Values estimated by a neural network for known or invented materials:

ML-r²SCAN run on TiRe/Si(001) Schottky contact finished: specific interface energy γi = 0.38 J/m^2
ML-r²SCAN run on PtSi/InGaP₂(110) Schottky contact finished: specific interface energy γi = 0.70 J/m^2
ML-r²SCAN run on Ir/β-Ga₂O₃(010) Schottky contact finished: specific interface energy γi = 2.85 J/m^2
ML-r²SCAN run on Li/ZnO(0001) Schottky contact finished: specific interface energy γi = -6.66 J/m^2
ML-r²SCAN run on Ag₃Sn/O-terminated diamond(001) Schottky contact finished: specific interface energy γi = -1.32 J/m^2
ML-r²SCAN run on NiSi/CdTe(110) Schottky contact finished: specific interface energy γi = 1.34 J/m^2
ML-r²SCAN run on ScCo/diamond(001) Schottky contact finished: specific interface energy γi = 3.01 J/m^2
ML-r²SCAN run on ScNiSi/BP(110) Schottky contact finished: specific interface energy γi = 1.23 J/m^2
ML-r²SCAN run on Yb₃Si₅/O-terminated diamond(001) Schottky contact finished: specific interface energy γi = -3.65 J/m^2
ML-r²SCAN run on HfN/6H-SiC(0001) Schottky contact finished: specific interface energy γi = 0.68 J/m^2
ML-r²SCAN run on LaZn₄/BeTe(110) Schottky contact finished: specific interface energy γi = -0.34 J/m^2
ML-r²SCAN run on SrSi on AlN(000-1) finished: specific interface energy γi = 1.62 J/m^2
ML-r²SCAN run on Rh₂Si/Cd₂SeTe(001) Schottky contact finished: specific interface energy γi = 1.16 J/m^2
ML-r²SCAN run on GdB₆/AlGaSb₂(001) Schottky contact finished: specific interface energy γi = 0.78 J/m^2
ML-r²SCAN run on IrSn₂/SiGe(001) Schottky contact finished: specific interface energy γi = 0.74 J/m^2
ML-r²SCAN run on Mg2Cu on H-terminated diamond(111) finished: specific interface energy γi = -0.12 J/m^2